Estimates, from a fitted model

For each compound: ML-estimated band gap [eV]; ML-estimated shear modulus [GPa]; ML-estimated enthalpy of formation from the elements [eV/atom]; ML-estimated thermal conductivity k [W/(cm K)]; ML-estimated Debye temperature θ_D [K]
PbGa2HfSe6 1.66 18.4 -0.89 0.0064 188
Nb5Bi6Tb3O26 3.21 53 -2.52 0.0116 350
Ti4ScK2O10F 3.34 55 -3.23 0.0169 521
Cu0.9Ag0.1I 2.95 13.6 -0.34 0.0089 161
CaCs6PS5 2.83 7.9 -1.38 0.00443 143
Rb8SnS6 (Pmn21) 2.78 7.9 -1.26 0.0071 166
Ta2MgSr3O9 4.49 88 -3.34 0.0298 453
Cd0.985Ga0.015S 2.46 17.5 -0.78 0.104 216
LiMgP0.9V0.1O4 4.39 61 -2.82 0.0372 689
B3Ni5O9F 3.93 70 -1.93 0.052 605
Sc3GaS6 2.21 35.5 -1.86 0.0242 375
Mg2RbBCl2O3 7.23 15.8 -2.66 0.0266 295
Zn0.6In0.4N 1.28 68 -0.03 0.168 427
La6Se0.95S0.05I10 0.74 10.1 -1.71 0.0055 133
AgEu0.1Bi0.9S2 0.96 18.3 -0.37 0.00375 180
EuO0.4S0.6 1.29 41.5 -2.74 0.0207 282